A fitted model's guesses.

- a-Ge33As10Se57 (at.%): an ML model of a learned potential mass density 4.31 g cm⁻³
- a-SiO2–Al2O3–TiO2 (75.7 mol% SiO2, 13 mol% Al2O3, 11.3 mol% TiO2): an ML model of a learned potential mass density 2.33 g cm⁻³
- a-Ga11Ge30Se48S11 (at.%): an ML model of a learned potential mass density 4.34 g cm⁻³
- amorphous Si63Ti37 oxynitride with 8% N: an ML model of a learned potential mass density 2.78 g cm⁻³
- amorphous Mg49Al27Sb15Ta9 oxide: an ML model of a learned potential mass density 4.06 g cm⁻³
- a-Si12Sb14Se17S57 (at.%): an ML model of a learned potential mass density 3.00 g cm⁻³
- amorphous Si96Sr4 oxide: an ML model of a learned potential mass density 2.28 g cm⁻³
- amorphous Sb18Ge15Al10Se57: an ML model of a learned potential mass density 4.65 g cm⁻³